Ce<sub>4</sub>Cu<sub>3</sub>Al in Pmm2, orthorhombic | ML-r2SCAN | spin polarization at the Fermi level: 35 %
Ta<sub>2</sub>V<sub>3</sub>Si in P6<sub>3</sub>/mmc, hexagonal | ML-r2SCAN | real part of the dielectric function at 633 nm: 0.4
Cu<sub>3</sub>SnP<sub>7</sub> in Pnna, orthorhombic | ML-r2SCAN | linear birefringence: 0.128
CoNbVO<sub>6</sub> in P2<sub>1</sub>/m, monoclinic | ML-r2SCAN+U shifted to the HSE06 gap | absorption threshold for vertical transitions at α = 10 μm⁻¹: 3.41 eV